Machine-learning estimates for possibly hypothetical materials (not calculations)

formula & symmetry & system & theory & remark & result \\
\hline
Zn2SiO4 & I-42d & C on Si's site & ML-DFT-HSE06 & further charges may be stable & trap level Et − Ev (0/+1) 1.25 eV \\
V64NiAl31C32 & P-6m2 & - & ML-DFT-PBEsol & - & predicted band-gap energy 0.00 eV \\
Tc12H35C13N7O8 & P21/c & - & ML-r2SCAN+rVV10 & - & electron effective mass m* 9.8 mₑ \\
Ag₃Pr₃Sb₄ & I-43d & neutral Pr vacancy defect (v_{Pr}), Pr-rich regime & ML-r2SCAN+rVV10 & - & E_f 5.02 eV \\